# Output of a DFT surrogate (not simulated directly)

ML-r²SCAN+rVV10 predicts that monoclinic Hf$_4$CTeS$_2$ in P2/m, #10 has a 700–1350 nm absorption cross section per volume of a sphere in water in the small-particle limit of 5.7 μm²/μm³.
ML-r2SCAN meta-GGA predicts that tetragonal Au$_{19}$RhPd$_3$Hg$_5$Ti$_6$ in P4/mmm, #123 has a 700–1350 nm absorption cross section per volume of a sphere in water in the small-particle limit of 4.7 μm²/μm³.
ML-r2SCAN meta-GGA gives orthorhombic Ni$_6$BS in Cmcm, #63 a 700–1350 nm absorption cross section per volume of a sphere in water in the small-particle limit of 4.6 μm²/μm³.
ML-r2SCAN meta-GGA gives Sr6Cu5Au in Immm a 700–1350 nm absorption cross section per volume of a sphere in water in the small-particle limit of 14 μm²/μm³.
ML-r2SCAN meta-GGA gives tetragonal Ni$_2$NbTi in P4/mmm, #123 a 700–1350 nm absorption cross section per volume of a sphere in water in the small-particle limit of 5.0 μm²/μm³.
ML-r2SCAN meta-GGA gives hexagonal Sn$_4$Ni$_3$Cu$_2$Ga$_2$Ti$_{11}$ in P6/mmm, #191 a 700–1350 nm absorption cross section per volume of a sphere in water in the small-particle limit of 5.2 μm²/μm³.
ML-r2SCAN meta-GGA predicts that tetragonal Mn$_2$NpGe$_2$ in I4/mmm, #139 has a 700–1350 nm absorption cross section per volume of a sphere in water in the small-particle limit of 4.5 μm²/μm³.
ML-r²SCAN+rVV10 gives YIn2Te3 in Cmmm a 700–1350 nm absorption cross section per volume of a sphere in water in the small-particle limit of 5.1 μm²/μm³.
ML-r2SCAN meta-GGA gives Co2AuC in P63/mmc a 700–1350 nm absorption cross section per volume of a sphere in water in the small-particle limit of 4.2 μm²/μm³.
ML-r2SCAN meta-GGA gives cubic Al$_4$YGd in F$\bar{4}$3m, #216 a 700–1350 nm absorption cross section per volume of a sphere in water in the small-particle limit of 4.3 μm²/μm³.
ML-r2SCAN meta-GGA predicts that BaMg6Zn4Ir in F-43m has a 700–1350 nm absorption cross section per volume of a sphere in water in the small-particle limit of 3.9 μm²/μm³.
ML-r2SCAN meta-GGA gives tetragonal Ag$_4$Zn$_3$Ti$_8$Sc$_6$Sb$_6$ in I4/mmm, #139 a 700–1350 nm absorption cross section per volume of a sphere in water in the small-particle limit of 6.1 μm²/μm³.
ML-r2SCAN meta-GGA predicts that monoclinic GaPt$_2$Ta$_8$ in C2/m, #12 has a 700–1350 nm absorption cross section per volume of a sphere in water in the small-particle limit of 3.6 μm²/μm³.
ML-r2SCAN meta-GGA gives monoclinic V$_2$Ti$_6$O in C2/m, #12 a 700–1350 nm absorption cross section per volume of a sphere in water in the small-particle limit of 4.3 μm²/μm³.
ML-r2SCAN meta-GGA predicts that tetragonal Al$_2$MgNi$_9$ in P4/mmm, #123 has a 700–1350 nm absorption cross section per volume of a sphere in water in the small-particle limit of 3.6 μm²/μm³.
ML-r2SCAN meta-GGA gives tetragonal Sn$_8$CoSr$_2$ in P4/mmm, #123 a 700–1350 nm absorption cross section per volume of a sphere in water in the small-particle limit of 2.5 μm²/μm³.
ML-r2SCAN meta-GGA predicts that trigonal Cu$_2$Au$_2$MgTm in P$\bar{3}$m1, #164 has a 700–1350 nm absorption cross section per volume of a sphere in water in the small-particle limit of 3.4 μm²/μm³.
ML-r2SCAN meta-GGA predicts that orthorhombic Cu$_4$P$_3$ in Pnma, #62 has a 700–1350 nm absorption cross section per volume of a sphere in water in the small-particle limit of 7.3 μm²/μm³.
ML-r2SCAN meta-GGA gives TaInCo4Cu3Pd4 in R3m a 700–1350 nm absorption cross section per volume of a sphere in water in the small-particle limit of 4.1 μm²/μm³.
ML-r2SCAN meta-GGA gives orthorhombic ReHo$_2$Si$_6$ in Pbam, #55 a 700–1350 nm absorption cross section per volume of a sphere in water in the small-particle limit of 4.3 μm²/μm³.
ML-r2SCAN meta-GGA predicts that Pt2PdAl in P4/mbm has a 700–1350 nm absorption cross section per volume of a sphere in water in the small-particle limit of 4.3 μm²/μm³.
ML-r2SCAN meta-GGA gives hexagonal ZnCoZr in P$\bar{6}$2m, #189 a 700–1350 nm absorption cross section per volume of a sphere in water in the small-particle limit of 4.7 μm²/μm³.
ML-r2SCAN meta-GGA predicts that YPdAg in P-6m2 has a 700–1350 nm absorption cross section per volume of a sphere in water in the small-particle limit of 6.9 μm²/μm³.
ML-r2SCAN meta-GGA gives Y8Ga15FeAu7 in R-3m a 700–1350 nm absorption cross section per volume of a sphere in water in the small-particle limit of 4.5 μm²/μm³.
ML-r2SCAN meta-GGA predicts that rhombohedral Sn$_9$LaSr$_2$ in R$\bar{3}$m, #166 has a 700–1350 nm absorption cross section per volume of a sphere in water in the small-particle limit of 3.0 μm²/μm³.
ML-r2SCAN meta-GGA gives Sc6Mn2Sb in Immm a 700–1350 nm absorption cross section per volume of a sphere in water in the small-particle limit of 5.5 μm²/μm³.
ML-r2SCAN meta-GGA predicts that tetragonal Sn$_2$Ni$_3$Re in P4/mmm, #123 has a 700–1350 nm absorption cross section per volume of a sphere in water in the small-particle limit of 5.0 μm²/μm³.
ML-r2SCAN meta-GGA predicts that tetragonal GaLaCo$_2$ in P4/mmm, #123 has a 700–1350 nm absorption cross section per volume of a sphere in water in the small-particle limit of 4.1 μm²/μm³.
ML-r2SCAN meta-GGA predicts that orthorhombic Ga$_2$Cu$_2$Ba$_3$ in Aea2, #41 has a 700–1350 nm absorption cross section per volume of a sphere in water in the small-particle limit of 6.9 μm²/μm³.
ML-r2SCAN meta-GGA predicts that monoclinic Ag$_2$ZnSr$_2$ in C2/c, #15 has a 700–1350 nm absorption cross section per volume of a sphere in water in the small-particle limit of 4.8 μm²/μm³.
ML-r2SCAN meta-GGA predicts that orthorhombic Y$_3$P$_2$Al$_7$ in Cmmm, #65 has a 700–1350 nm absorption cross section per volume of a sphere in water in the small-particle limit of 4.5 μm²/μm³.
ML-r2SCAN meta-GGA predicts that HfMg12GaCuAg in I4/mmm has a 700–1350 nm absorption cross section per volume of a sphere in water in the small-particle limit of 2.7 μm²/μm³.